Predictions of a model fitted to DFT for materials that may not exist (not simulated directly).

When Ta3Ti2V4 (space group P21/c) is calculated with ML-DFT (r2SCAN), the B_0 is 153 GPa.
When Ba7Sr3Zn14Sb2As14 (space group C2/c) is calculated with ML-DFT (r2SCAN), the B_0 is 51.8 GPa.
We ran ML-DFT-PBEsol on Y2Cu7 (space group R-3m) and found that its B_0 is 116 GPa.
We ran ML-DFT (r2SCAN) on La4RhSn (space group P21/m) and found that its B_0 is 43.6 GPa.
When NaSc3SiS7 (space group P6_3) is calculated with ML-DFT (r2SCAN), the B_0 is 62 GPa.
We ran ML-r2SCAN+U on TiNb2MoO10 (space group P21/m) and found that its B_0 is 90 GPa.
When intermetallic InCo6Au (space group P-43m) is calculated with ML-DFT (r2SCAN), the B_0 is 161 GPa.
When calcium niobium carbide (Ca2NbC2) (space group P-3c1) is calculated with ML-r2SCAN+rVV10, the B_0 is 59 GPa.
We ran ML-DFT (r2SCAN) on nickel manganese cobalt boride (NiMn2Co3B3) (space group Pmma) and found that its B_0 is 239 GPa.
When Pd5Cu2Hg2Sb (space group Cmmm) is calculated with ML-DFT (r2SCAN), the B_0 is 137 GPa.
When Cs3Sm3H9S3N4O3 (space group Cmc21) is calculated with ML-DFT (r2SCAN), the B_0 is 28.8 GPa.
When Ti5Mn4Ir (space group P4/mmm) is calculated with ML-DFT (r2SCAN), the B_0 is 124 GPa.
When intermetallic Y2Zn3Sn4 (space group P2_1/c) is calculated with ML-DFT (r2SCAN), the B_0 is 67 GPa.
When Li2CaO2 (space group P63/mmc) is calculated with ML-DFT (r2SCAN), the B_0 is 93 GPa.
We ran ML-r2SCAN+rVV10 on Ba2LaY4SeS4 (space group Imm2) and found that its B_0 is 58 GPa.
When intermetallic Nb9Ir4Pt3Rh2 (space group P6_3/mmc) is calculated with ML-DFT (r2SCAN), the B_0 is 260 GPa.